Estimates for ideal, clean interfaces

Task: estimate the estimated r2SCAN+rVV10 result for a hexagonal C(0001)/B2 HoHg(111) junction.
Answer: work of separation 0.96 J m⁻²

Q: What does estimated r2SCAN+rVV10 give for Pm-3m ScPt3(100) on Fdd2 PtF4(010) (remark: this method failed a lab check: work of separation)?
A: The work of separation is 4.29 J m⁻².

Task: estimate the estimated r2SCAN+rVV10 result for a hexagonal WC(10-10)/tetragonal V3B2(201) junction.
Answer: work of separation 5.63 J m⁻²

Q: What does estimated r2SCAN+rVV10 give for P-3m1 Sb2Te(0001) on Cmcm Nb2B3(010)?
A: The work of separation is 2.03 J m⁻².

Q: What does estimated r2SCAN+rVV10 give for a trigonal Sc2C(01-11)/tetragonal Ni2B(101) junction?
A: The work of separation is 3.71 J m⁻².

Q: What does estimated r2SCAN+rVV10 give for I4/mmm Y2BiO2(001) on R-3 CaSnO3(0001) (remark: this method failed a lab check: work of separation)?
A: The work of separation is 1.92 J m⁻².

Task: estimate the estimated r2SCAN+rVV10 result for a body-centered cubic Nb(100)/monoclinic Ga4GeO8(001) junction (remark: this method failed a lab check: work of separation).
Answer: work of separation 2.77 J m⁻²

Q: What does estimated r2SCAN+rVV10 give for TiAl(101) bonded to BaO(001) (remark: this method failed a lab check: a work of adhesion's change between two substrates)?
A: The work of separation is 1.12 J m⁻².